Estimated by a model fitted to DFT

Crystal & Functional & Remark & Ideal work of separation [J m⁻²] \\
\hline
Rb2S3 (010)/NaMgF3 (101) junction & ML-predicted r2SCAN+rVV10 & - & 0.7 \\
TiRu (100)/Bi2O2Se (101) junction & ML-predicted r2SCAN+rVV10 & this method failed a lab check: work of separation & 3.2 \\
ZnO (11-20)/Al4C3 (0001) junction & ML-predicted r2SCAN+rVV10 & - & 1.6 \\
ZrC (100)/Tc (0001) junction & ML-predicted r2SCAN+rVV10 & - & 3.4 \\
P6/mmm TaB2(0001) on Im-3m K(100) & ML-predicted r2SCAN+rVV10 & - & 1.5 \\
HfSi2 (010)/Cr2O3 (01-12) junction & ML-predicted r2SCAN+rVV10 & this method failed a lab check: work of separation & 3 \\
SrMg (100)/Pb2ZrTiO6 (100) [perovskite (110)] junction & ML-predicted r2SCAN+rVV10 & this method failed a lab check: work of separation & 2.3 \\
NiTe2 (0001)/Hf5Te4 (110) junction & ML-predicted r2SCAN+rVV10 & - & 0.9 \\
Fe (110)/Nb2AlC (0001) junction & ML-predicted r2SCAN+rVV10 & - & 5.2 \\
Cs (110)/cubic TaN (100) junction & ML-predicted r2SCAN+rVV10 & - & 0.4 \\
BiOBr (001)/RbCaF3 (100) junction & ML-predicted r2SCAN+rVV10 & - & 0.2 \\
P63/mmc Ta3AlC2(0001) on Fd-3m MgRh2O4(111) & ML-predicted r2SCAN+rVV10 & this method failed a lab check: work of separation & 4 \\